Machine-learning estimates, not calculations

1. TiRu (100) deposited on Ti3AlC2 (0001): ML-estimated r²SCAN+rVV10 work of separation W_sep 4.96 J m⁻²
2. ThNi2 (0001) deposited on WN (10-12): ML-estimated r²SCAN+rVV10 work of separation W_sep 4.78 J m⁻²
3. I4/mmm WSi2(101) on I-42d CuPN2(100): ML-estimated r²SCAN+rVV10 (remark: this method failed a lab check: work of separation) work of separation W_sep 2.79 J m⁻²
4. Zr5Te4 (100) deposited on Fe (100): ML-estimated r²SCAN+rVV10 work of separation W_sep 1.94 J m⁻²
5. P6/mmm BaAg5(11-21) on Pm-3n V3Ge(100): ML-estimated r²SCAN+rVV10 work of separation W_sep 2.1 J m⁻²
6. YSi (010) deposited on TaS2 (0001): ML-estimated r²SCAN+rVV10 work of separation W_sep 2.35 J m⁻²
7. tetragonal MoO2 (101) deposited on ZrSi (001): ML-estimated r²SCAN+rVV10 work of separation W_sep 3.01 J m⁻²
8. TiRu (110) deposited on YPtSb (100): ML-estimated r²SCAN+rVV10 (remark: this method failed a lab check: work of separation) work of separation W_sep 2.44 J m⁻²